Rough figures, taken from calculations and perturbed at random

approximate HSE06 gives Mg on Hf's site next to N on O's site in HfO2 (Pca21) (remark: the host may rearrange around Mg_Hf(0)) a binding energy (positive if they attract) (Mg_Hf(0) + N_O(+3) → Mg_Hf–N_O(+3)) of 3.4 eV.